formula, theory, remark, ideal work of separation [J/m²]
film of Hf3Si2 (110) on TlInTe2 (211), ML-r2SCAN+rVV10, this method failed a lab check, 2.34
film of SrSe (100) on SrZnF4 (101), ML-r2SCAN+rVV10, this method failed a lab check, 1.06
film of TmMg (100) on PbS (100), ML-r2SCAN+rVV10, this method failed a lab check, 2.68
film of NaBr (100) on rhombohedral GeTe (11-20), ML-r2SCAN+rVV10, this method failed a lab check, 0.23
film of MnAs (10-11) on MgAl2O4 (100), ML-r2SCAN+rVV10, this method failed a lab check, 1.75
"F-43m InSb(100) on P42/m La2Pd2O5(100), fit 2", ML-r2SCAN+rVV10, this method failed a lab check, 1.00
film of Zn2PN3 (100) on SnO2 (101), ML-r2SCAN+rVV10, this method failed a lab check, 1.99
film of BaSrTi2O6 (100) [perovskite (110)] on Cu3NbSe4 (110), ML-r2SCAN+rVV10, this method failed a lab check, 0.86
"P63/mmc WS2(0001) on Pcca BiGaO3(001), fit 2", ML-r2SCAN+rVV10, this method failed a lab check, 0.32
film of ScS (100) on WB2 (10-12), ML-r2SCAN+rVV10, this method failed a lab check, 2.08
film of IrO2 (110) on WC (10-11), ML-r2SCAN+rVV10, this method failed a lab check, 4.28
film of BiGaO3 (100) on cubic TaN (100), ML-r2SCAN+rVV10, this method failed a lab check, 2.24
R-3m NaTlO2(10-14) on F-43m GaN(110), ML-r2SCAN+rVV10, this method failed a lab check, 1.49
film of TaIr3 (100) on tetragonal YSi2 (001), ML-r2SCAN+rVV10, this method failed a lab check, 5.99
film of ScSe (100) on CoSi (110), ML-r2SCAN+rVV10, this method failed a lab check, 1.72
film of cubic ZnS (110) on As2SO6 (001), ML-r2SCAN+rVV10, this method failed a lab check, 0.25
film of TaN (10-10) [P-62m] on TaB2 (10-11), ML-r2SCAN+rVV10, this method failed a lab check, 3.61
film of monoclinic Ga2O3 (100) on hexagonal MoS2 (0001), ML-r2SCAN+rVV10, this method failed a lab check, 0.40
I-42d AgInTe2(001) on P63mc CdSe(10-10), ML-r2SCAN+rVV10, this method failed a lab check, 0.50
film of WS2 (0001) on tetragonal BaTiO3 (110), ML-r2SCAN+rVV10, this method failed a lab check, 0.34
"film of TiSi2 (111) [Fddd] on KF (100), coincidence cell 2", ML-r2SCAN+rVV10, this method failed a lab check, 0.31
film of HfS3 (001) on Cu6Sn5 (001), ML-r2SCAN+rVV10, this method failed a lab check, 0.67
P-6m2 MoP(10-10) on F-43m InP(110), ML-r2SCAN+rVV10, this method failed a lab check, 1.07
Cmc21 SrBi2Ta2O9(100) on Fm-3m MnSe(100), ML-r2SCAN+rVV10, this method failed a lab check, 1.17
Pm-3m ScAl3(111) on F-43m GaAs(110), ML-r2SCAN+rVV10, this method failed a lab check, 1.30
Pnma NaMgF3(010) on P42/mnm SnO2(100), ML-r2SCAN+rVV10, this method failed a lab check, 1.17
film of InAs (111)A on Ge2Sb2Te5 (0001), ML-r2SCAN+rVV10, this method failed a lab check, 0.41
film of Gd2O3 (110) on PbS (100), ML-r2SCAN+rVV10, this method failed a lab check, 0.84
film of Sc2O3 (100) on Mg (0001), ML-r2SCAN+rVV10, this method failed a lab check, 1.24
film of TaS2 (0001) on LaScO3 (001), ML-r2SCAN+rVV10, this method failed a lab check, 0.55
film of TiN (100) on Bi2MgO6 (110), ML-r2SCAN+rVV10, this method failed a lab check, 4.39
film of WSi2 (101) on BaAgN (10-10) [P63/mmc], ML-r2SCAN+rVV10, this method failed a lab check, 1.67